Approximate values: calculated results with some random noise added.

The value we adopt for the approximate HSE06 + SOC electron barrier from the first layer into the second of In0.8125Al0.1875As0.4375P0.5625/InP (substrate: InP(001)) is 0.1 eV.
Here the binding energy (positive if they attract) (F_O(+1) + H_i(+1) → F_O–H_i(+2)) for F on O's site next to interstitial H in theta-Al2O3 (C2/m) is given by approximate r²SCAN as about -0.30 eV.
Within approximate r2SCAN+rVV10 with HSE06 band edges, the valence offset (film less substrate) for the rhombohedral GeSb2Te4(0001)/tetragonal BiOF(001) heterointerface comes to about 2.76 eV.
With the approximate HSE functional, the binding energy (positive if they attract) (between neutral defects) for the Zn–S complex (Zn_Si–S_Si) in diamond cubic silicon works out to 3.5 eV.
Next is Im-3m W(111) on P63/mmc BN(0001) (remark: this method failed a lab check: a barrier's change between two metals on one substrate), where approximate r2SCAN+rVV10 with HSE06 band edges puts the hole barrier at about 3.6 eV.
The approximate HSE functional places the binding energy (positive if they attract) (between neutral defects) for B on Si's site next to B on Si's site in diamond cubic Si (Fd-3m) at -0.49 eV.
The approximate r2SCAN+rVV10 with HSE06 band edges result for the conduction offset (film less substrate) of the hexagonal GaN(10-10)/orthorhombic KCuO2(110) heterointerface is 1.55 eV.
Approximate r²SCAN | diffusion of Ag-site Pd via Ag vacancies in fcc silver | vacancy formation energy | about 0.99 eV
The approximate HSE data give the binding energy (positive if they attract) (between neutral defects) for the P–La complex (P_Si–La_Zr) in tetragonal zirconium silicate (ZrSiO4) (I41/amd) as about 6.5 eV.
Method: approximate HSE; property: binding energy (positive if they attract) (between neutral defects); structure: Zn on Ga's site next to interstitial H in β-Ga2O3 (C2/m); value: 3.77 eV.
